# Approximate values from a learned model for known or invented materials

La4Y9Ni2CN3 in P-4m2, tetragonal / ML-DFT-r2SCAN / longitudinal sound speed: 4.5 km/s
Nd2Bi4S9 in P-3c1, trigonal / ML-r²SCAN+rVV10 shifted to the HSE06 gap / onset of direct absorption at 1 per μm: 2.3 eV
Rh3SBr7 in P3m1, trigonal / ML-r²SCAN+rVV10 / hole density of states mass: 8 m_e
SrCo3Fe4O12 in P1 / ML-r²SCAN+U / distance to the next conduction band of its spin: 0.1 eV